Predictions of a model fitted to DFT (not simulated directly)

| crystal | method | remark | predicted Tauc gap [eV] |
|---|---|---|---|
| amorphous Al84Ti9Ag7 oxide | ML-r2SCAN with HSE06's shift | a learned potential made the glass; this method failed a lab check | 4.25 |
| Si22.4Ti8.6Ta2O67 glass | ML-r2SCAN with HSE06's shift | a learned potential made the glass; this method failed a lab check | 4.82 |
| Si21.9Al11.1Hf8.3O22.3N36.4 glass | ML-r2SCAN with HSE06's shift | a learned potential made the glass; this method failed a lab check | 4.03 |
| Ga14.9Hf13.4La9O62.7 glass | ML-r2SCAN with HSE06's shift | a learned potential made the glass; this method failed a lab check | 5.08 |
| Si22.7Al13.9Ca5.5O30.1N27.8 glass | ML-r2SCAN with HSE06's shift | a learned potential made the glass; this method failed a lab check | 5.06 |
| arsenic-phosphorus-selenium glass (25 at.% As, 39 at.% P and 36 at.% Se) | ML-r2SCAN with HSE06's shift | a learned potential made the glass; this method failed a lab check | 1.34 |
| gallium-phosphorus-tellurium glass (28 at.% Ga, 41 at.% P and 31 at.% Te) | ML-r2SCAN with HSE06's shift | a learned potential made the glass; this method failed a lab check | 0.93 |
| amorphous Sc37Se45S18 | ML-r2SCAN with HSE06's shift | a learned potential made the glass; this method failed a lab check | 2.33 |
| Zr16.7Ba9.1Hf5.5Si5.1O63.6 glass | ML-r2SCAN with HSE06's shift | a learned potential made the glass; this method failed a lab check | 5.39 |
| amorphous Hf60La32Si8 oxide | ML-r2SCAN with HSE06's shift | a learned potential made the glass; this method failed a lab check | 5.58 |
| Si33.8Te4.6O30.8N30.8 glass | ML-r2SCAN with HSE06's shift | a learned potential made the glass; this method failed a lab check | 3.88 |
| bismuth-antimony-selenium glass (12 at.% Bi, 28 at.% Sb and 60 at.% Se) | ML-r2SCAN with HSE06's shift | a learned potential made the glass; this method failed a lab check | 1.33 |
| Si14.1Ge9.5Al6B5.6O64.7 glass | ML-r2SCAN with HSE06's shift | a learned potential made the glass; this method failed a lab check | 5.63 |
| amorphous Y68Si32 oxynitride with 38% N | ML-r2SCAN with HSE06's shift | a learned potential made the glass; this method failed a lab check | 3.92 |
| La27.8Zr6.7Pb5.2O60.3 glass | ML-r2SCAN with HSE06's shift | a learned potential made the glass; this method failed a lab check | 3.63 |
| Si18.1Ti13.9K2.8O65.3 glass | ML-r2SCAN with HSE06's shift | a learned potential made the glass; this method failed a lab check | 4.58 |